# Output of a DFT surrogate for real and hypothetical materials

According to ML-r²SCAN, a largely disordered LaRu gate on a-HfO2, with 2 O/nm² at the interface (remark: a learned potential made the glass; this method failed a lab check) has an effective work function of 3.35 eV.

According to ML-r²SCAN, a Ba3Pt gate on a-SiO2 (remark: a learned potential made the glass; this method failed a lab check) has an effective work function of 2.79 eV.

According to ML-r²SCAN, a Pt3Mg gate on a-SiO2 (remark: a learned potential made the glass; this method failed a lab check) has an effective work function of 4.11 eV.

According to ML-r²SCAN, a MoPb gate on a-ZrO2 (remark: a learned potential made the glass; this method failed a lab check) has an effective work function of 4.20 eV.

At the ML-r²SCAN level, a Mg3Y gate on a-SiO2 (remark: a learned potential made the glass; this method failed a lab check) shows an effective work function of 3.32 eV.

At the ML-r²SCAN level, a crystalline NbAlN2 gate on a-SiO2 (remark: a learned potential made the glass; this method failed a lab check) shows an effective work function of 3.97 eV.

According to ML-r²SCAN, a crystalline Ru3Sc gate on a-Al2O3 (remark: a learned potential made the glass; this method failed a lab check) has an effective work function of 4.16 eV.

According to ML-r²SCAN, an Au3Pd gate on a-HfO2 (remark: a learned potential made the glass; this method failed a lab check) has an effective work function of 4.98 eV.

At the ML-r²SCAN level, a Pt3Ta gate on a-Al2O3 (remark: a learned potential made the glass; this method failed a lab check) shows an effective work function of 4.83 eV.

According to ML-r²SCAN, a crystalline W3Nb gate on a-ZrO2 (remark: a learned potential made the glass; this method failed a lab check) has an effective work function of 3.90 eV.

At the ML-r²SCAN level, a BaV gate on a-Al2O3 (remark: a learned potential made the glass; this method failed a lab check) shows an effective work function of 3.24 eV.

At the ML-r²SCAN level, a largely disordered Pt3La gate on a-HfO2 (remark: a learned potential made the glass; this method failed a lab check) shows an effective work function of 4.22 eV.

According to ML-r²SCAN, crystalline Mo3VC4 on amorphous HfO2 (remark: a learned potential made the glass; this method failed a lab check) has an effective work function of 4.41 eV.

According to ML-r²SCAN, a Tl3Ta gate on a-SiO2 (remark: a learned potential made the glass; this method failed a lab check) has an effective work function of 3.80 eV.

At the ML-r²SCAN level, a Pb3Sn gate on a-Al2O3 (remark: a learned potential made the glass; this method failed a lab check) shows an effective work function of 4.14 eV.

According to ML-r²SCAN, a Be3Tc gate on a-HfSiO4 (remark: a learned potential made the glass; this method failed a lab check) has an effective work function of 4.01 eV.